Values estimated by a neural network for known or invented materials (not calculations).

formula	space group	method	remark	result
Ge45Si21Te34 glass (at.%)	-	ML-DFT (r2SCAN)	a learned potential made the glass	ε_s 20.3
TlYS2	R-3m	ML-hybrid DFT (HSE06)	-	ε_∞ 6.37